However they are worded, all statements below give machine-learned estimates of the named method's results, not calculations or measurements. Some random noise has been added.

The interfacial work of separation that surrogate r2SCAN assigns to Sb(0001) deposited over O at an areal density of 3.3 nm^-2 on La2O3(0001) (A-type sesquioxide structure) (remark: not checked against measurements) is 0.5 J/m2.
The surrogate r2SCAN relaxed work of separation (impurity left on the energetically preferred surface) for the CoAl(110)/B-ended aluminium diboride-type ScB2(0001) interface with 5.9e14 atoms/cm² of N (remark: not checked against measurements) is 1.75 J/m².
System: the Ru(0001)-on-rock salt-type NbC(001) interface carrying a sheet density of 2.1e14 F atoms per cm² (remark: not checked against measurements); functional: surrogate r2SCAN; relaxed separation work (lower of the values for leaving the impurity on the film or on the substrate): 1.12 J/m2.
Entry for a layer of Ag(001) on a substrate of VC(001) (rock salt structure) with an amount of Cr equivalent to 0.20 ML sandwiched between them (remark: this method has passed no lab check, and failed one on pairs that react): surrogate r2SCAN+rVV10 work of separation = 1.9 J/m2.
At the surrogate r2SCAN level, the interfacial work of separation for CuZn(110)/ZrN(001) (rock salt structure) with N at an areal density of 8.5 nm^-2 between film and substrate (remark: not checked against measurements) is 1.7 J/m2.
[surrogate r2SCAN] The relaxed separation energy per unit area for the NiAl(110)/α-MoB-type MoB(110) stack with Cl at a dose of 8.1e14 cm^-2 between the layers (remark: not checked against measurements) is 0.37 J/m².
For the separation energy per unit area (after relaxation, impurity kept on the side that minimizes the energy) of the Pt3Sn(111)/Pd-ended PdCoO2(0001) (delafossite structure) interface after the addition of H at a dose of 3.4e14 cm^-2 (remark: this method has passed no lab check, and failed one on pairs that react), surrogate r2SCAN+rVV10 yields 3.9 J/m².
In the surrogate r2SCAN description of Ce(111) in contact with C54-type TiSi2(111) across an interface containing 5.2e14 B atoms per square centimetre (remark: not checked against measurements), the relaxed separation work (lower of the values for leaving the impurity on the film or on the substrate) is about 2.5 J/m².
What does surrogate r2SCAN give for the relaxed separation work (lower of the values for leaving the impurity on the film or on the substrate) of Ag(111) deposited over Mg at 0.38 monolayer coverage on Ta-ended TaN(0001) (ε-TaN structure) (remark: not checked against measurements)? 2.3 J/m2.
